Estimates, from a fitted model

Columns: ML-estimated bulk modulus [GPa]; ML-estimated polycrystalline shear modulus [GPa]; ML-estimated nanoindentation hardness [GPa]
BaAsF$_{5}$ (Pbcm) is 29 16.9 1.61
CoS$_{1.9}$Se$_{0.1}$ is 90 60 7.9
Sb$_{2}$P is 41 25.8 1.73
Li$_{4}$O is 31 15.5 0.85
Ba$_{4}$Ho$_{2}$O$_{18}$PbSb$_{4}$ is 120 63 6.4
Mo$_{0.05}$W$_{0.95}$O$_{2}$ is 270 110 15.2
KMgCl0.9F2.1 is 59 36.3 1.48
magnesium bromate is 21 17.0 2.77
NdNiSb is 90 40.4 4.00
NaAl$_{0.5}$Fe$_{0.5}$Ti$_{2}$O$_{6}$ is 150 65 7.5
Ba$_{4}$LaInO$_{8}$ is 90 40.2 4.95
AsSi$_{2}$C is 100 72 10.9
K$_{1.58}$Na$_{0.42}$MgC$_{2}$O$_{6}$ is 55 29.9 3.07
VZr (P6$_{3}$/mmc) is 110 25.6 3.35
Tl$_{1.6}$Cd$_{0.4}$Mn$_{2}$O$_{7}$ is 200 65 8.8
Ni$_{4}$Sb$_{5.56}$Sn$_{6.44}$ is 90 42.1 4.23
Sn$_{0.2}$Al$_{0.6}$W$_{0.88}$Co$_{6.32}$ is 210 91 5.4
Fe$_{1.66}$In$_{0.34}$O$_{3}$ is 200 71 8.4
Sn$_{0.45}$C$_{3}$N$_{0.45}$ (Pm$\bar{3}$n) is 46 33.6 11.2
germanium monoxide is 40 32.5 3.52
Si$_{0.99}$Ge$_{0.01}$ is 90 63 9.9
TlSbS$_{2}$O$_{8}$ is 23 14.1 1.95
Au$_{0.29}$Pd$_{0.71}$Sc$_{2}$ is 90 30.1 4.03
Cd(BCl$_{4}$)$_{2}$ is 12 5.9 0.97